Machine-learning estimates, not calculations

At the ML-r2SCAN+rVV10 level, AuSn4 (001) [Ccce] with a V (100) [Im-3m] overlayer shows an interface separation energy of 2.98 J/m^2.
According to ML-r2SCAN+rVV10, Pd13Te3 (111) [Fd-3m] with an Ag (111) [Fm-3m] overlayer has an interface separation energy of 2.4 J/m^2.
At the ML-r2SCAN+rVV10 level, ZrMo2 (110) [Fd-3m] with a Pb (100) [Fm-3m] overlayer shows an interface separation energy of 2.46 J/m^2.
According to ML-r2SCAN+rVV10, CaGeN2 (001) [I-42d] with a CrB4 (101) [Pnnm] overlayer (remark: this method failed a lab check: work of separation) has an interface separation energy of 3.1 J/m^2.
According to ML-r2SCAN+rVV10, Pm-3m LaMg(110) on Fm-3m Mg2Sn(110) (remark: this method failed a lab check: work of separation) has an interface separation energy of 1.54 J/m^2.
According to ML-r2SCAN+rVV10, TiN (100) [Fm-3m] with an Ir2P (100) [Fm-3m] overlayer has an interface separation energy of 3.26 J/m^2.
At the ML-r2SCAN+rVV10 level, SrZnO2 (001) [Pnma] with a SrGd2O4 (100) [Pnma] overlayer shows an interface separation energy of 1.06 J/m^2.
According to ML-r2SCAN+rVV10, R-3m PdCoO2(01-12) on F-43m AlSb(110) (remark: this method failed a lab check: work of separation) has an interface separation energy of 1.87 J/m^2.
According to ML-r2SCAN+rVV10, I41md NbP(101) on Im-3m Fe(111) has an interface separation energy of 3.99 J/m^2.
According to ML-r2SCAN+rVV10, GdGaO3 (001) [Pnma] with a Nb2GaC (0001) [P6_3/mmc] overlayer (remark: this method failed a lab check: work of separation) has an interface separation energy of 3.03 J/m^2.
According to ML-r2SCAN+rVV10, Fm-3m Co2MnGa(111) on Pnnm CuSe2(001) has an interface separation energy of 2.78 J/m^2.
At the ML-r2SCAN+rVV10 level, ZrSe3 (001) [P2_1/m] with an YSi (010) [Cmcm] overlayer (remark: this method failed a lab check: work of separation) shows an interface separation energy of 1.8 J/m^2.
According to ML-r2SCAN+rVV10, Ba2NF (10-14) [R-3m] with a Mo3B2 (201) [P4/mbm] overlayer (remark: this method failed a lab check: work of separation) has an interface separation energy of 1.75 J/m^2.
At the ML-r2SCAN+rVV10 level, SrTl (111) [Pm-3m] with a MgCu2 (100) [Fd-3m] overlayer shows an interface separation energy of 1.84 J/m^2.
According to ML-r2SCAN+rVV10, Na2Se (111) [Fm-3m] with a KNO3 (11-20) [R3m] overlayer has an interface separation energy of 0.33 J/m^2.
At the ML-r2SCAN+rVV10 level, InSe (0001) [P6_3/mmc] with a NbSb2 (20-1) [C2/m] overlayer (remark: this method failed a lab check: work of separation) shows an interface separation energy of 0.26 J/m^2.
At the ML-r2SCAN+rVV10 level, the interface between Ta (110) and MgGa2O4 (001) (remark: this method failed a lab check: a work of adhesion's change between two substrates) shows a work of interfacial separation per unit area of 1.78 J/m^2.
At the ML-r2SCAN+rVV10 level, V3S (110) [I-42m] with a NbTe4 (100) [P4/mcc] overlayer shows an interface separation energy of 1.4 J/m^2.
At the ML-r2SCAN+rVV10 level, Ho (10-10) [P6_3/mmc] with a TiC (100) [Fm-3m] overlayer shows an interface separation energy of 2.79 J/m^2.
According to ML-r2SCAN+rVV10, BaI2 (100) [Pnma] with an InPO4 (011) [Cmcm] overlayer has an interface separation energy of 1.14 J/m^2.
At the ML-r2SCAN+rVV10 level, the interface between Ga (010) and zinc blende-type BN (110) (remark: this method failed its lab check) shows a work of interfacial separation per unit area of 0.76 J/m^2.
At the ML-r2SCAN+rVV10 level, BeO (0001)B [P6_3mc] with a Zr (0001) [P6_3/mmc] overlayer (remark: this method failed a lab check: work of separation) shows an interface separation energy of 1.64 J/m^2.
According to ML-r2SCAN+rVV10, Pbcn FeAl3Si2(001) on I4/mmm NbGa3(001) has an interface separation energy of 3.03 J/m^2.
At the ML-r2SCAN+rVV10 level, Fd-3m HfW2(100) on Pnnm Bi2O2S(110) (remark: this method failed a lab check: work of separation) shows an interface separation energy of 2.9 J/m^2.
At the ML-r2SCAN+rVV10 level, the interface between W (110) and PtSi (210) (remark: this method has passed no lab check, and failed one on pairs that react) shows a work of interfacial separation per unit area of 3.78 J/m^2.
According to ML-r2SCAN+rVV10, the interface between Ce (001) and W-ended WC (0001) (remark: this method has passed no lab check, and failed one on pairs that react) has a work of interfacial separation per unit area of 3.45 J/m^2.
According to ML-r2SCAN+rVV10, Mo2B (211) [I4/mcm] with a Mo5Ge3 (110) [I4/mcm] overlayer has an interface separation energy of 4.41 J/m^2.
At the ML-r2SCAN+rVV10 level, Bi2TeO6 (010) [Cmce] with a MgTe (11-20) [P6_3mc] overlayer shows an interface separation energy of 1.39 J/m^2.
According to ML-r2SCAN+rVV10, Im-3m V(100) on R3m InSe(0001) (remark: this method failed a lab check: work of separation) has an interface separation energy of 1.84 J/m^2.
At the ML-r2SCAN+rVV10 level, Ta3Al2C (110) [P4_132] with a NiAl (110) [Pm-3m] overlayer shows an interface separation energy of 3.55 J/m^2.
At the ML-r2SCAN+rVV10 level, the interface between Cu (111) and SrVO3 (110) (remark: this method has passed no lab check, and failed one on pairs that react) shows a work of interfacial separation per unit area of 1.09 J/m^2.
At the ML-r2SCAN+rVV10 level, Si3Ge (110) [P-4m2] [diamond structure (100)] with a HfGe2 (010) [Cmcm] overlayer (remark: this method failed a lab check: work of separation) shows an interface separation energy of 2.5 J/m^2.